crystal & symmetry & method & remark & result \\
\hline
amorphous Y39Si32Sc25Al4 oxide & - & ML-r²SCAN & a learned potential made the glass & formation energy -3.47 eV/atom \\
cubic TiOSe & P2$_{1}$3 & ML-r²SCAN & - & shear modulus 61 GPa \\
amorphous germanium-phosphorus-tellurium (2 at.% Ge, 71 at.% P and 27 at.% Te) & - & ML-r2SCAN with HSE06's shift & a learned potential made the glass; this method failed a lab check & estimated Tauc gap 0.70 eV \\
KTh2Te3 & P-3m1 & ML-r²SCAN & - & formation energy -1.38 eV per atom \\